compound & symmetry & theory & maximum phonon gap [1/cm] \\
\hline
Ag2BeSiS4 & Pmn21 & ML-DFT-r2SCAN & 58 \\
calcium iron hydride (Ca2FeH6) & Fm-3m, No. 225 & ML-DFT-r2SCAN & 569 \\
strontium cerium oxide (SrCe2O4) & Pnma, No. 62 & ML-r²SCAN+U & 23 \\
sodium cobalt oxide (NaCoO2) & Cmcm, No. 63 & ML-DFT-r2SCAN & 17 \\
KSmSiSe4 & P21 & ML-r²SCAN+rVV10 & 142 \\
thallium nickel plutonium sulfide (TlNiPuS3) & Cmcm, No. 63 & ML-DFT-r2SCAN & 40 \\
calcium nickel oxide (CaNi4O8) & R-3m, No. 166 & ML-r²SCAN+U & 6 \\
silver fluoride (Ag3F8) & P2_1/c, No. 14 & ML-DFT-r2SCAN & 70 \\
Li8SnO6 & R-3 & ML-DFT-r2SCAN & 9 \\
In2GeSe5 & C222_1, No. 20 & ML-r²SCAN+rVV10 & 27 \\
Cs2PdI2Cl4 & I4/mmm, No. 139 & ML-r²SCAN+rVV10 & 85 \\
ScO(OCl) & P21/m & ML-DFT-r2SCAN & 136 \\
strontium gold protactinium sulfide (Sr2AuPaS5) & Cmc2_1, No. 36 & ML-r²SCAN+rVV10 & 15 \\
MgGa2Se2O2 & R-3m, No. 166 & ML-r²SCAN+rVV10 & 115 \\
SrGa12O19 & P63mc & ML-DFT-r2SCAN & 15 \\
ZnV(PO4)2 & C2, No. 5 & ML-r²SCAN+U & 175 \\
strontium titanium oxide (Sr2Ti3O8) & C2/m, No. 12 & ML-DFT-r2SCAN & 5 \\
rubidium manganese phosphide (RbMnP) & P4/nmm, No. 129 & ML-DFT-r2SCAN & 34 \\
copper strontium manganese oxide (CuSrMnO4) & P3m1, No. 156 & ML-r²SCAN+U & 13 \\
sodium palladium phosphide (Na2PdP2) & P-3m1, No. 164 & ML-DFT-r2SCAN & 130 \\
thulium lithium telluride (TmLiTe2) & P-42_1m, No. 113 & ML-r²SCAN+rVV10 & 49 \\
strontium cadmium oxide (SrCd2O6) & Pnma, No. 62 & ML-DFT-r2SCAN & 450 \\
Na14B42Pd7C3 & I-4, No. 82 & ML-DFT-r2SCAN & 192 \\
Na7Al14SiO & P-3m1, No. 164 & ML-DFT-r2SCAN & 45 \\
MnCl2 & R3m & ML-r²SCAN+rVV10 & 3 \\
Tl2O2(CCl2) & P-3m1, No. 164 & ML-DFT-r2SCAN & 477 \\
barium mercury arsenide (BaHg2As2) & R-3m, No. 166 & ML-DFT-r2SCAN & 11 \\
SrSO4 & I4_1/a, No. 88 & ML-DFT-r2SCAN & 395 \\
TiO(SO4) & P4/n & ML-r²SCAN+U+rVV10 & 265 \\
Pm(OH)2Cl & P-1, No. 2 & ML-DFT-r2SCAN & 2747 \\
Ti4Co2C & P63/m & ML-DFT-r2SCAN & 176 \\
nickel germanide (NiGe3) & Pnma, No. 62 & ML-DFT-r2SCAN & 0 \\